1. cubic CaSe(100) on rhombohedral MgB₉N(0001): ML-r²SCAN+rVV10 (remark: this method failed a lab check) interfacial work of separation 0.87 J/m^2
2. cubic Rb₂PbCl₆(110) on orthorhombic Sc₂S₃(001): ML-r²SCAN+rVV10 (remark: this method failed a lab check) interfacial work of separation 0.55 J/m^2